Approximate values from a learned model for materials that may not exist.

ML-r²SCAN+rVV10 run on Cs6Rb9U5Sn10S30 in C2/m finished: electron effective mass = 11.9 electron masses
ML-r²SCAN+rVV10 run on non-crystalline PbHfOx (Pb:Hf = 75:25) (remark: a learned potential made the glass) finished: formation energy = -2.03 eV/atom
ML-r²SCAN with HSE06 band edges run on HfO2 (hafnium oxide) in Pbca, V_O (remark: further charges may be stable) finished: transition level above valence band (+1/0) = 4.00 eV
ML-r²SCAN run on NiPd2Ag2 in C2/m finished: bulk modulus = 144 GPa